Estimated by a model fitted to DFT

We ran estimated r2SCAN+rVV10 on Mo₂C(010) deposited on VIr₃(111) and found that its work of separation is 5.15 J/m².
When P63/mmc Tm(0001) on C2/m Nb2Se(001) is calculated with estimated r2SCAN+rVV10, the work of separation is 2.43 J/m².
We ran estimated r2SCAN+rVV10 on Fm-3m AgBr(100) on I4/mmm Th2N2Te(101) and found that its work of separation is 1.08 J/m².
When Pm-3n V3Sb(110) on Fm-3m Au(111) is calculated with estimated r2SCAN+rVV10, the work of separation is 4.14 J/m².
When TiH₂(101) deposited on NbRu(110) is calculated with estimated r2SCAN+rVV10, the work of separation is 3.37 J/m².
When MnGa(001) deposited on ZrSi₂(010) is calculated with estimated r2SCAN+rVV10, the work of separation is 3.69 J/m².
We ran estimated r2SCAN+rVV10 on Ti(0001) deposited on CaSnF₆(011̄2) (remark: this method failed a lab check: work of separation) and found that its work of separation is 3.77 J/m².
When SrNbO₃(010) deposited on AlInAs₂(001) [zincblende (100)] is calculated with estimated r2SCAN+rVV10 (remark: this method failed a lab check: work of separation), the work of separation is 1.45 J/m².